# Surrogate-model predictions for real and hypothetical materials (not simulated directly)

compound	space group	functional	result
LuAl2S4	Pm	ML-r²SCAN+U and HSE06	largest shear thickness coupling k2 2.8 %
Al3CuGe9O20Y3	Cm	ML-r2SCAN meta-GGA	distance to the next conduction band of its spin 1.21 eV